Properties predicted by machine learning for possibly hypothetical materials (not calculations):

tetragonal Au2Sc (space group I4/mmm, no. 139), single Au ↔ Sc site swap, charge: 0
functional: ML-r2SCAN
antisite pair formation energy (nearby sites): 3.01 eV

tetragonal AlMg4Ca5 (space group P4/mmm, no. 123), single Mg ↔ Al site swap, charge: 0
functional: ML-r2SCAN
antisite pair formation energy (nearby sites): -0.05 eV